At the ML-r2SCAN meta-GGA level, BeTeP$_{2}$ (#122) (remark: without LO-TO splitting) shows a top zone-centre optical mode of 584 cm-1.
At the ML-r2SCAN meta-GGA level, Ba$_{2}$Cu$_{9}$Al$_{8}$ (0001) (#166) shows a work function φ of 2.32 eV.
At the ML-HSE06 hybrid DFT level, CsPtO$_{2}$ (#53) shows a high-frequency dielectric constant of 4.29.
According to an ML model of a learned potential, amorphous gallium-germanium-selenium (13 at.% Ga, 4 at.% Ge and 83 at.% Se) has a mass per unit volume of 4.24 g cm⁻³.
At the ML-HSE06 hybrid DFT level, a-Ge$_{22.5}$La$_{7.7}$Sr$_{6.6}$O$_{63.2}$ (remark: a learned potential made the glass) shows a predicted electronic band gap taking tail states into account of 4.86 eV.
At the ML-r2SCAN meta-GGA level, amorphous tantalum-titanium-nickel-iron alloy (31 at.% Ta, 29 at.% Ti, 25 at.% Ni and 15 at.% Fe) (remark: a learned potential made the glass) shows a density (d) of 10.42 g cm⁻³.
At the ML-r2SCAN+rVV10 with HSE06 band edges level, a film of double perovskite Ca$_{3}$WO$_{6}$(10$\bar{1}$) on tetragonal Sr$_{3}$Ti$_{2}$O$_{7}$(001) shows a valence-band offset (Ca$_{3}$WO$_{6}$ minus Sr$_{3}$Ti$_{2}$O$_{7}$) of -0.83 eV.
At the ML-r2SCAN+rVV10 level, CaSn3Se6 (R-3) shows a shear elastic modulus of 15.5 GPa.
At the ML-HSE06 hybrid DFT level, an As dopant on a S site in ZnS (#156) (remark: further charges may be stable) shows a (+/0) defect level above the top of the valence band of 0.48 eV.
According to ML-RPBE, CaMn$_{2}$Al$_{2}$B (110) (#123) has an E$_{ad}$ of C using RPBE of 1.82 eV.
At the ML-r2SCAN meta-GGA level, a-Si$_{34.7}$Al$_{2.2}$O$_{43.5}$N$_{19.5}$ (remark: a learned potential made the glass) shows a form. energy of -2.24 eV per atom.
At the ML-HSE06 hybrid DFT level, MgNiCuSn (#216) shows a predicted energy gap of 0.00 eV.
At the ML-r2SCAN meta-GGA level, the (010) surface of CsZr3Te2 (Cmcm) shows a r²SCAN adsorption energy of F of -1.66 eV.
According to ML-r2SCAN meta-GGA, Ti$_{4}$CrMn$_{5}$ (#123) has a predicted energy gap of 0.00 eV.
At the ML-r2SCAN+U level, Lu$_{2}$Cu$_{2}$O$_{5}$ (#55) shows a formation energy from the elements of -2.48 eV per atom.
At the ML-r2SCAN+U+rVV10 level, FrFe$_{2}$Cl$_{7}$ (#8) shows a conduction-band effective mass of 31 mₑ.
At the ML-r2SCAN+rVV10 level, ζ-Fe2N-type W$_{2}$C(010) with a hexagonal Ta$_{2}$GaC(0001) overlayer (remark: this method failed a lab check) shows an ideal work of separation of 5.77 J m⁻².
At the ML-r2SCAN meta-GGA level, a neutral Si vacancy in MgSiSeO$_{6}$ (#163) (at the Si-rich extreme) shows a formation enthalpy of 14.23 eV.
According to ML-r2SCAN meta-GGA, Ce$_{3}$C$_{2}$Se$_{2}$ (#194) has a predicted energy gap of 0.00 eV.
At the ML-r2SCAN with HSE06's shift level, melt-quenched amorphous zirconium boron oxynitride (B/(Zr+B) = 0.17, N/(N+O) = 0.69) (remark: a learned potential made the glass; this method failed a lab check) shows a predicted Tauc gap energy E$_{T}$ of 2.84 eV.
At the ML-r2SCAN meta-GGA level, Zn$_{4}$MnSe$_{4}$S (#44) (at T = 300 K) shows a lattice contribution to thermal conductivity in the isotopically pure limit of 13.5 W m⁻¹ K⁻¹.
According to an ML model of a learned potential, amorphous Si79La14Al7 oxynitride with 20% N has a mass per unit volume of 3.11 g cm⁻³.
At the ML-r2SCAN+rVV10 with HSE06 band edges level, a film of 4H SiC(11$\bar{2}$0) on monoclinic BiS$_{2}$(10$\bar{1}$) shows a valence-band offset (SiC minus BiS$_{2}$) of -0.62 eV.
According to ML-r2SCAN meta-GGA, Sc$_{2}$Ge$_{3}$NbN$_{6}$ (#12) has a formation energy from the elements of -0.86 eV per atom.